Estimates, from a fitted model

# ML-estimated energy gap [eV]; ML-estimated highest optical mode frequency [THz]; ML-estimated mean atomic volume [Å³ per atom]
As$_{2}$NaO$_{6}$Sb: 3.63 25.6 15.21
Ga$_{1.36}$Cu$_{0.64}$Se$_{2.3}$: 1.61 7.65 22.8
SbSeTeTl: 0.33 4.50 30.5
Hf$_{0.99}$Co$_{0.01}$S$_{2}$: 2.02 9.86 22.2
MgGeS2: 2.20 10.4 19.81
As$_{2}$O$_{9}$Te$_{2}$: 3.93 26.9 13.94
Ba8Al10Rh12O41: 1.98 23.7 12.95
CrNbS$_{4}$: 0.75 12.5 18.32
Na$_{0.95}$Ag$_{0.05}$PrO$_{2}$ (No. 141): 4.03 14.6 15.19
Na$_{2}$Se$_{6}$Si$_{2}$Zn: 2.96 14.5 25.3
Ag$_{0.75}$Na$_{0.25}$Fe$_{2}$BO$_{5}$: 2.05 34.1 10.65
AgInSe$_{4}$Sn: 1.24 6.98 27.4
Ag$_{3}$BrSe: 0.83 5.92 22.9
EuKS$_{4}$Sn: 1.51 11.0 26.8
Cd$_{3}$Cl$_{2}$Te$_{2}$: 2.57 6.94 28.8
Sn$_{0.1}$Te$_{0.35}$Pb$_{0.65}$Se$_{0.9}$: 0.50 5.61 29.1
K$_{2}$Hg$_{0.9}$Cd$_{0.1}$SnSe$_{4}$: 2.09 7.29 28.4
GaBSe3: 2.48 24.3 22.0
P$_{2}$S$_{3}$: 3.11 16.7 23.1
Ga$_{1.67}$Sn$_{0.33}$O$_{3}$: 4.59 24.0 11.30
Bi$_{1.77}$As$_{0.23}$Se$_{3}$: 0.58 5.99 27.7
Cd$_{3}$S$_{8}$Sb$_{2}$Sn: 1.78 10.4 23.4
I$_{3}$O$_{12}$Tm: 3.38 27.1 14.42
Ag$_{2}$O$_{2}$Pt: 0.43 15.9 13.77
CsGeTe$_{3}$: 0.90 7.64 39.0
NdCoTeO: 0.89 14.0 19.38
Sr$_{3}$SiO$_{0.9}$S$_{0.1}$: 0.85 11.3 26.1
TaTe$_{3}$Tl: 0.06 5.73 30.3
ClNa$_{6}$O$_{5}$P: 5.27 28.6 14.48
SnSe$_{0.67}$S$_{0.3}$I$_{0.0282}$Br$_{0.0018}$: 0.95 7.26 26.4
Ba$_{3}$Hf$_{0.94}$Zr$_{0.06}$S$_{7}$: 2.31 13.5 26.8
Cu$_{3}$InPbS$_{4}$: 1.44 10.3 20.6